Machine-learning estimates, not calculations

formula & symmetry & system & functional & remark & result \\
\hline
β-Si3N4 & - & As_Si-O_i complex & ML-HSE06 & shallow levels aren't counted & -1/-3 level, VBM-referenced 4.58 eV \\
tetragonal SrTiO3 & - & nearest-neighbour configuration of Ga substituting for Sr and a single N atom replacing O & estimated HSE06 & shallow levels aren't counted & (+4/0) level measured from the valence band maximum 1.67 eV \\
diamond cubic Si & Fd-3m & extra, interstitial cobalt atom paired with an extra, interstitial silicon atom & ML-estimated HSE06 & shallow levels aren't counted & E(+1/0) − E_VBM 0.56 eV \\
monoclinic ZrO2 & - & Cl on O's site next to interstitial Cu & surrogate HSE06 & shallow levels aren't counted & ε(0/-1) − E_V 4.91 eV \\
4H-SiC & P63mc & O replacing a C atom next to a Fe interstitial & ML-HSE06 & shallow levels aren't counted & thermodynamic charge transition level (+3/+2) from the valence band 0.38 eV \\
zinc-blende ZnSe & - & Hf at a site normally held by Zn and a single Sn atom replacing Zn on neighbouring sites & ML-estimated HSE06 & shallow levels aren't counted & +4/+2 level, VBM-referenced 0.78 eV \\
C & Fd-3m & Si on the C site paired with a C_i interstitial & surrogate HSE06 & shallow levels aren't counted & ε(+1/0) referenced to the valence band edge 1.18 eV \\
beta-Ga2O3 & C2/m & Be_Ga substitutional defect in the first coordination shell of a single Mo atom replacing Ga & ML-HSE06 & shallow levels aren't counted & energy of the +2/+1 transition above the valence band top 1.79 eV \\
hafnon (HfSiO4) & - & O vacancy beside Sb on the Hf site & ML-estimated HSE06 & shallow levels aren't counted & (+1/-1) level measured from the valence band maximum 4.51 eV \\
alpha-SnO & - & Mg_Sn substitutional defect with Ga occupying one Sn site as its nearest neighbour & ML-estimated HSE06 & shallow levels aren't counted & (+1/-1) level measured from the valence band maximum 0.14 eV \\
wurtzite GaN & - & complex of C substituting for N and W on the Ga site & ML-estimated HSE06 & shallow levels aren't counted & transition level above valence band (+1/0) 2.55 eV \\
argutite (GeO2) & - & Si on the Ge sublattice directly beside Lu substituting for Ge & surrogate HSE06 & shallow levels aren't counted & 0/-1 level, VBM-referenced 0.74 eV \\